Approximate values from a learned model for known or invented materials (not first-principles results):

crystal, space group, method, result
ZnThF6, P-3, ML-r²SCAN, hole effective mass mh* 3.15 m0
HoSeF, #62, ML-r²SCAN, modulus of elasticity in shear 32.1 GPa